Estimated by a model fitted to DFT

Q: What does ML-r2SCAN+rVV10 give for hexagonal Pm (0001) deposited on tetragonal Cs2HgO2 (001) (remark: this method failed a lab check: work of separation)?
A: The separation work is 1.24 J m⁻².

Task: estimate the ML-r2SCAN+rVV10 result for monoclinic Pd7Se2 (001) deposited on monoclinic ZrSe3 (101) (remark: this method failed a lab check: work of separation).
Answer: separation work 1.12 J m⁻²